Estimates for ideal, clean interfaces

Crystal; Theory; Remark; Work of separation [J/m²]
ZnSiN2(010) (Pna21) with an Ag(110) (Fm-3m) overlayer; surrogate r2SCAN+rVV10; this method failed a lab check: work of separation; 1.1
HgI2(001) (P42/nmc) with a V3B2(110) (P4/mbm) overlayer; surrogate r2SCAN+rVV10; this method failed a lab check: work of separation; 2.35
Sc3InN(111) (Pm-3m) with a Ta2N(10-10) (P-31m) overlayer; surrogate r2SCAN+rVV10; -; 3.6
Cmcm Fe3Al2Si4(010) on F-43m CdSe(110); surrogate r2SCAN+rVV10; this method failed a lab check: work of separation; 1.42
KLaS2(10-11) (R-3m) with a MoSi2(101) (I4/mmm) overlayer; surrogate r2SCAN+rVV10; this method failed a lab check: work of separation; 0.9
P213 CoSi(110) on R-3m PtCoO2(01-12); surrogate r2SCAN+rVV10; -; 2.48
SrMnO3(100) (Pm-3m) with a CaWO4(001) (I41/a) overlayer; surrogate r2SCAN+rVV10; -; 1.73
Dy(0001) (P63/mmc) with a LaRu2(111) (Fd-3m) overlayer; surrogate r2SCAN+rVV10; -; 2.66
Co(0001) (P63/mmc) with a TbAs(100) (Fm-3m) overlayer; surrogate r2SCAN+rVV10; -; 2.43
Ni3S2(21-31) (R32) with an In(101) (I4/mmm) overlayer; surrogate r2SCAN+rVV10; -; 1.04
SrHfO3(001) (orthorhombic perovskite structure)–Pb(001) interface; surrogate r2SCAN+rVV10; this method failed a lab check: a work of adhesion's change between two substrates; 0.55
In(101) (I4/mmm) with a LaMg(110) (Pm-3m) overlayer; surrogate r2SCAN+rVV10; -; 1.78